Predictions of a model fitted to DFT.

Sc3CoC4 on Si(110), with segregated La by ML-r2SCAN with HSE06 band edges (remark: this method failed a lab check) -> electron barrier 0.4 eV